NaNbO₃/Na₀.₅K₀.₅TaO₃ heterostructure on a (001) SrSnO₃ substrate by an ML model of a dielectric-dependent hybrid + spin-orbit coupling (remark: this method failed a lab check) => band offset CBM(K₀.₅Na₀.₅TaO₃) − CBM(NaNbO₃) 0.5 eV
KNb₀.₇₅Ta₀.₂₅O₃/SrSnO₃ heterostructure on a (001) SrHfO₃ substrate by an ML model of a dielectric-dependent hybrid + spin-orbit coupling (remark: this method failed a lab check) => band offset CBM(SrSnO₃) − CBM(KTa₀.₂₅Nb₀.₇₅O₃) 0.5 eV
Pb₀.₅Ca₀.₅HfO₃/AgNbO₃ heterostructure on a (001) BiScO₃ substrate by an ML model of a dielectric-dependent hybrid + spin-orbit coupling (remark: this method failed a lab check) => band offset CBM(AgNbO₃) − CBM(Ca₀.₅Pb₀.₅HfO₃) -2.4 eV
β-Ga₁.₇₅In₀.₂₅O₃/β-AlGa₀.₅In₀.₅O₃ heterostructure on a (010) β-Al₀.₂₅Ga₁.₇₅O₃ substrate by an ML model of a dielectric-dependent hybrid + spin-orbit coupling (remark: this method failed a lab check) => band offset CBM(β-AlIn₀.₅Ga₀.₅O₃) − CBM(β-In₀.₂₅Ga₁.₇₅O₃) 0.3 eV